# Learned estimates of DFT results

1. orthorhombic La7GeSe5 [Cmcm]: ML-hybrid DFT (HSE06) predicted band gap Eg 0.00 eV
2. Ra2PO2N2H [Cmc21]: ML-GW (G0W0 from r2SCAN) predicted band gap Eg 4.57 eV
3. monoclinic Ba4Ra2Ge9O24 [P21/c]: ML-HSE06 with spin-orbit coupling predicted band gap Eg 4.95 eV
4. cubic As2MgSe4 [Fd-3m]: ML-DD-r2SCANH with spin-orbit coupling predicted band gap Eg 1.29 eV
5. BaLaTi2O6 [P4/mmm]: ML-hybrid DFT (HSE06) predicted band gap Eg 0.00 eV
6. Te2I2O11 [Pna21]: ML-hybrid DFT (HSE06) predicted band gap Eg 3.67 eV
7. monoclinic Li2CdGeTe2Se2 [C2]: ML-hybrid DFT (HSE06) predicted band gap Eg 2.01 eV
8. PdGaGe [F-43m]: ML-hybrid DFT (HSE06) predicted band gap Eg 0.00 eV
9. rhombohedral Cs2NaAlH6 [R-3m]: ML-hybrid DFT (HSE06) predicted band gap Eg 3.58 eV
10. monoclinic Pu24H27C12N8 [C2/m]: ML-hybrid DFT (HSE06) predicted band gap Eg 0.00 eV
11. Nb15SiB16 [Cmm2]: ML-hybrid DFT (HSE06) predicted band gap Eg 0.00 eV
12. trigonal ordered Rb1.8Na1.2ScV2O8 [P-3m1]: ML-hybrid DFT (HSE06) predicted band gap Eg 4.65 eV
13. triclinic Na5CuCl4 [P1]: ML-hybrid DFT (HSE06) predicted band gap Eg 2.63 eV
14. orthorhombic K3Sr2Ca2Bi3F20 [Cmmm]: ML-hybrid DFT (HSE06) predicted band gap Eg 6.03 eV
15. tetragonal BaZrCl6 [P-421m]: ML-hybrid DFT (HSE06) predicted band gap Eg 4.73 eV
16. trigonal Ca3Fe2O5Te [P3112]: ML-hybrid DFT (HSE06) predicted band gap Eg 1.93 eV
17. tetragonal ZrNiGeO5 [P4/nnc]: ML-GW (G0W0 from r2SCAN) predicted band gap Eg 3.72 eV
18. rhombohedral Ba6CaZr(BO3)6 [R-3]: ML-hybrid DFT (HSE06) predicted band gap Eg 5.97 eV
19. orthorhombic Ba2AlSbTe2 [Pnma]: ML-hybrid DFT (HSE06) predicted band gap Eg 1.21 eV
20. trigonal Sb4Te4Ir9Rh3 [P-3m1]: ML-hybrid DFT (HSE06) predicted band gap Eg 0.00 eV
21. cubic Rb6NiBr8 [Fm-3m]: ML-hybrid DFT (HSE06) predicted band gap Eg 3.92 eV
22. orthorhombic Be3Cu2SiO6 [Pnma]: ML-G0W0 from HSE06 with spin-orbit coupling predicted band gap Eg 4.49 eV
23. cubic Cs2W2O7 [Im-3m]: ML-hybrid DFT (HSE06) predicted band gap Eg 2.99 eV
24. Ca3MoN4 [P4mm]: ML-GW (G0W0 from r2SCAN) predicted band gap Eg 2.73 eV